Estimates, from a fitted model

Columns: ML-estimated lattice constant c [Å]; ML-estimated formation enthalpy [eV/at.]
P4/mmm CdAsAu5, 8.11 -0.03
P-3 GdVTeO6, 6.69 -2.5
Rb₂SbO₄ (#139), 16.30 -1.8
LiBaCrF₆ (#163), 9.28 -3.5
I4/mmm SrFe2As1.39P0.61, 12.90 -0.69
R-3 BaF6Ru, 6.99 -2.9
P4/ncc Rb3BeF5, 9.11 -3.2
Cs₃TbZn₂ (#164), 12.85 -0.03
AsH₁₂C₄Br (#186), 7.18 -0.15
InPb (#194), 7.13 -0.03
KAuS₂ (#162), 6.60 -0.61
Zn₂SnSiP₄ (#82), 11.03 -0.34
K₃SiO₃F (#167), 10.25 -2.7
P63/mmc Fe0.273SbRh0.75, 7.19 -0.41
P63mc Rb6CaO4, 8.08 -1.6
Ba₃Dy₀.₉Ho₀.₁Ru₂O₉ (#194), 15.76 -2.6
Ba₃Ir(CO)₃ (#176), 8.57 -1.7